Machine-learning estimates for real and hypothetical materials:

[ML-hybrid DFT (HSE06)] tetragonal Ba2MgSn2O7 [P-421m], Ni_{Mg} center (remark: further charges may be stable): (0/-) acceptor level above the valence band = 4.6 eV
[ML-r²SCAN with HSE06 band edges] SrZnO2 [Pnma], N on O's site (remark: further charges may be stable): (0/-) acceptor level above the valence band = 2.1 eV
[ML-hybrid DFT (HSE06)] Hg3Ga3SbSi2O14 [P321], Mg on Ga's site (remark: further charges may be stable): (0/-) acceptor level above the valence band = 0.8 eV
[ML-hybrid DFT (HSE06)] monoclinic Hg5I2 [C2/m], Li_{Hg} center (remark: further charges may be stable): (0/-) acceptor level above the valence band = 0.2 eV
[ML-hybrid DFT (HSE06)] NiSi3P2 [P1], La on P's site (remark: further charges may be stable): (0/-) acceptor level above the valence band = 0.3 eV
[ML-r²SCAN with HSE06 band edges] tetragonal Mg5Ag2Sb4 [I-4], Li_{Mg} center (remark: further charges may be stable): (0/-) acceptor level above the valence band = 0.0 eV
[ML-hybrid DFT (HSE06)] K2NaTcO4 [I-4], Tc on Na's site (remark: further charges may be stable): (0/-) acceptor level above the valence band = 2.7 eV
[ML-r²SCAN with HSE06 band edges] monoclinic CsNaHf2S4F2 [C2], Zn_{Hf} center (remark: further charges may be stable): (0/-) acceptor level above the valence band = 1.1 eV
[ML-r²SCAN with HSE06 band edges] monoclinic CuGaTeS [Cc], N_{S} center (remark: further charges may be stable): (0/-) acceptor level above the valence band = 0.0 eV
[ML-hybrid DFT (HSE06)] GaAl4As5 [I-4], Ge on As's site (remark: further charges may be stable): (0/-) acceptor level above the valence band = 0.4 eV
[ML-r²SCAN with HSE06 band edges] monoclinic SnAs4S7 [P21/m], As_{S} center (remark: further charges may be stable): (0/-) acceptor level above the valence band = 0.3 eV
[ML-r²SCAN with HSE06 band edges] trigonal MgBeSe2 [P3m1], beryllium-site vanadium (remark: further charges may be stable): (0/-) acceptor level above the valence band = 3.2 eV
[ML-r²SCAN+rVV10 with HSE06 band edges] trigonal ordered W0.5Mo0.5S2 [P-3m1], P_{S} center (remark: further charges may be stable): (0/-) acceptor level above the valence band = 0.1 eV
[ML-hybrid DFT (HSE06)] monoclinic Na2ZnSnSeS3 [Cm], B_{S} center (remark: further charges may be stable): (0/-) acceptor level above the valence band = 1.8 eV
[ML-r²SCAN with HSE06 band edges] Sr6Y2Ga4O15 [C2], Zr on Ga's site (remark: further charges may be stable): (0/-) acceptor level above the valence band = 4.7 eV
[ML-r²SCAN with HSE06 band edges] hexagonal gallium(III) nitride [P63mc], Mg_{Ga} center (remark: further charges may be stable): (0/-) acceptor level above the valence band = 0.3 eV
[ML-r²SCAN with HSE06 band edges] LaSi2P6 [Cmc21], Mg on P's site (remark: further charges may be stable): (0/-) acceptor level above the valence band = 0.6 eV
[ML-r²SCAN+rVV10 with HSE06 band edges] triclinic AgZnAlTe3 [P-1], V_{Ag} center (remark: further charges may be stable): (0/-) acceptor level above the valence band = 0.1 eV
[ML-r²SCAN with HSE06 band edges] cubic Ba3Sn9Cl16F8 [Pm-3m], F_{i} center (remark: further charges may be stable): (0/-) acceptor level above the valence band = 1.0 eV
[ML-DD-RSH-CAM] monoclinic Sr2Zr3O8 [C2/m], Li_{Sr} center (remark: further charges may be stable): (0/-) acceptor level above the valence band = 2.3 eV
[ML-hybrid DFT (HSE06)] tetragonal Hf2Ni2GaSb [I-42d], Gd_{Ni} center (remark: further charges may be stable; 4f levels left out): (0/-) acceptor level above the valence band = 0.6 eV
[ML-hybrid DFT (HSE06)] orthorhombic AgAlTeSe [I212121], V_{Al} center (remark: further charges may be stable): (0/-) acceptor level above the valence band = 0.7 eV
[ML-hybrid DFT (HSE06)] tetragonal Al2Sn(BO3)2F2 [I41/amd], N_{O} center (remark: further charges may be stable): (0/-) acceptor level above the valence band = 1.9 eV
[ML-hybrid DFT (HSE06)] monoclinic germanium(IV) sulfide [P21/c], Ga_{Ge} center (remark: further charges may be stable): (0/-) acceptor level above the valence band = 0.7 eV
[ML-hybrid DFT (HSE06)] rhombohedral lanthanum oxyfluoride [R-3m], N_{O} center (remark: further charges may be stable): (0/-) acceptor level above the valence band = 2.2 eV
[ML-hybrid DFT (HSE06)] ZnC2O4 [P21/c], N on O's site (remark: further charges may be stable): (0/-) acceptor level above the valence band = 1.9 eV
[ML-r²SCAN with HSE06 band edges] tetragonal AgLi2SbSe4 [I-42m], V_{Li} center (remark: further charges may be stable): (0/-) acceptor level above the valence band = 0.4 eV
[ML-r²SCAN with HSE06 band edges] tetragonal cesium tetrahydroborate [P42/nmc], V_{H} center (remark: further charges may be stable): (0/-) acceptor level above the valence band = 6.1 eV
[ML-r²SCAN+rVV10 with HSE06 band edges] tetragonal In2AlP3 [P42/m], P_{i} center (remark: further charges may be stable): (0/-) acceptor level above the valence band = 1.2 eV
[ML-r²SCAN with HSE06 band edges] cubic cadmium gallate [Fd-3m], Mg_{Ga} center (remark: further charges may be stable): (0/-) acceptor level above the valence band = 0.8 eV
[ML-r²SCAN with HSE06 band edges] monoclinic CaZnGe2O6 [C2/c], Al_{Ge} center (remark: further charges may be stable): (0/-) acceptor level above the valence band = 1.2 eV
[ML-r²SCAN+rVV10 with HSE06 band edges] trigonal KPrMgCdS4 [P3m1], V_{Mg} center (remark: further charges may be stable; 4f levels left out): (0/-) acceptor level above the valence band = 0.9 eV